Machine-learning estimates, not calculations

* rhombohedral PdCoO$_2$ (01-12)/tetragonal MoSi$_2$ (101): surrogate r²SCAN+rVV10 work of separation (WoS) 2.7 J/m2
* B2 PrMg (100)/tetragonal Ta$_2$B (001): surrogate r²SCAN+rVV10 work of separation (WoS) 3.2 J/m2
* hexagonal Ti$_5$Si$_3$ (10-10)/tetragonal Hf$_3$Si$_2$ (100): surrogate r²SCAN+rVV10 work of separation (WoS) 3.6 J/m2
* Tl (0001)/α-silicon nitride-structured Si$_3$N$_4$ (10−10): surrogate r²SCAN+rVV10 (remark: this method failed its lab check) interfacial cleavage energy 1.1 J/m2
* tetragonal Nb$_5$Te$_4$ (110)/tetragonal ZrSiS (001): surrogate r²SCAN+rVV10 work of separation (WoS) 0.5 J/m2
* cubic Ir (110)/tetragonal Zr$_5$Te$_4$ (110): surrogate r²SCAN+rVV10 work of separation (WoS) 3.1 J/m2
* hexagonal Ti (10-11)/bcc W (111): surrogate r²SCAN+rVV10 work of separation (WoS) 5.6 J/m2
* FeB-type ZrGe (110)/monoclinic LaTaO$_4$ (100): surrogate r²SCAN+rVV10 (remark: this method failed a lab check: work of separation) work of separation (WoS) 1.5 J/m2